According to ML-r2SCAN shifted to the HSE06 gap with spin–orbit coupling, KNaPtF$_6$ (P312, trigonal) has a photon energy at which the direct absorption coefficient reaches 10 μm⁻¹ of 7.01 eV. According to ML-r2SCAN+rVV10 shifted to the HSE06 gap, KZnBr3 (Cmc21) has a photon energy at which the direct absorption coefficient reaches 10 μm⁻¹ of 5.55 eV. According to ML-r2SCAN shifted to the HSE06 gap, NaTmS$_2$ (R-3m, rhombohedral) has a photon energy at which the direct absorption coefficient reaches 10 μm⁻¹ of 4.26 eV. At the ML-r2SCAN+rVV10 shifted to the HSE06 gap level, S$_{16}$H$_{24}$N$_6$O$_8$ (P-1, triclinic) shows a photon energy at which the direct absorption coefficient reaches 10 μm⁻¹ of 3.68 eV. According to ML-r2SCAN+rVV10 shifted to the HSE06 gap, Ba$_{12}$Sr$_8$Se$_{15}$O$_5$ (P2$_1$, monoclinic) has a photon energy at which the direct absorption coefficient reaches 10 μm⁻¹ of 3.96 eV. At the ML-r2SCAN shifted to the HSE06 gap level, AlOF (Pnma, orthorhombic) shows a photon energy at which the direct absorption coefficient reaches 10 μm⁻¹ of 9.09 eV. At the ML-r2SCAN shifted to the HSE06 gap with spin–orbit coupling level, Ba4Al6WO16 (I-4m2) shows a photon energy at which the direct absorption coefficient reaches 10 μm⁻¹ of 6.21 eV. According to ML-r2SCAN+rVV10 shifted to the HSE06 gap, BaSr2As4 (Fdd2) has a photon energy at which the direct absorption coefficient reaches 10 μm⁻¹ of 1.76 eV. At the ML-r2SCAN+rVV10 shifted to the HSE06 gap level, C$_{14}$H$_{14}$Cl$_2$N$_4$O$_4$ (P2$_1$/c, monoclinic) shows a photon energy at which the direct absorption coefficient reaches 10 μm⁻¹ of 3.61 eV. At the ML-r2SCAN shifted to the HSE06 gap level, Na$_2$Cu$_2$Zr$_4$O$_{11}$ (P-1, triclinic) shows a photon energy at which the direct absorption coefficient reaches 10 μm⁻¹ of 4.17 eV. According to ML-r2SCAN shifted to the HSE06 gap, Na$_2$ReH$_9$ (P-62m, hexagonal) has a photon energy at which the direct absorption coefficient reaches 10 μm⁻¹ of 6.74 eV. According to ML-r2SCAN+rVV10 shifted to the HSE06 gap, Cs4AuBr3F4 (P-1) has a photon energy at which the direct absorption coefficient reaches 10 μm⁻¹ of 3.52 eV. At the ML-r2SCAN+rVV10 shifted to the HSE06 gap level, Na$_3$PaSe$_4$ (Cmmm, orthorhombic) shows a photon energy at which the direct absorption coefficient reaches 10 μm⁻¹ of 2.81 eV. According to ML-r2SCAN+U shifted to the HSE06 gap, VMo$_3$O$_{11}$F (P1, triclinic) has a photon energy at which the direct absorption coefficient reaches 10 μm⁻¹ of 3.75 eV. According to ML-r2SCAN shifted to the HSE06 gap, Gd3Cr3Si6N14 (Fm-3) has a photon energy at which the direct absorption coefficient reaches 10 μm⁻¹ of 3.52 eV. At the ML-r2SCAN+rVV10 shifted to the HSE06 gap level, K2Rb3AgSb2 (C2/c) shows a photon energy at which the direct absorption coefficient reaches 10 μm⁻¹ of 2.24 eV.